Estimates from a network trained on simulations for materials that may not exist (not simulated directly):

ML-DFT-HSE06 predicts that Cu2CdGeTe2S2 (No. 42) has a low-frequency dielectric constant of 12.0.
ML-r2SCAN+rVV10 predicts that amorphous Si0.87B0.13O0.32N1.08 (remark: a learned potential made the glass) has a mass density (ρ) of 2.84 g cm⁻³.
ML-DFT-r2SCAN predicts that a dilute Pt solute in Ag (Fm-3m) has an impurity solution energy relative to its pure element of -0.01 eV.
ML-r2SCAN+rVV10 with HSE06 band edges predicts that WSSe monolayer (Se side down) in contact with V(110) (remark: this method failed a lab check) has a Schottky barrier Φ_n of 0.96 eV.